Approximate values from a learned model for materials that may not exist (not first-principles results)

Calculations on Mg3InN3 [Ima2, no. 46] with ML-r2SCAN meta-GGA yield a hole effective mass mh* of 1.42 m₀.
Calculations on Ba3GaS4Cl [Pnma, no. 62] with ML-r²SCAN+rVV10 yield a hole effective mass mh* of 1.67 m₀.
Calculations on PbSnW2O8 [P21, no. 4] with ML-r²SCAN+rVV10 yield a hole effective mass mh* of 3.4 m₀.
With ML-r²SCAN+rVV10, we obtain for MoSeO [P-6m2, no. 187] a hole effective mass mh* of 0.91 m₀.
Calculations on BaAl4Te7 [Pmn21, no. 31] with ML-r²SCAN+rVV10 yield a hole effective mass mh* of 1.13 m₀.
Calculations on C12H36Cl2MoP4 [I-42m] with ML-r²SCAN+rVV10 yield a hole effective mass mh* of 26.1 m₀.
Calculations on GeSnCl4 [P-1, no. 2] with ML-r2SCAN meta-GGA yield a hole effective mass mh* of 1.97 m₀.
With ML-r²SCAN+rVV10, we obtain for Sr8NdAs5PdCl2 [P-1, no. 2] a hole effective mass mh* of 2.00 m₀.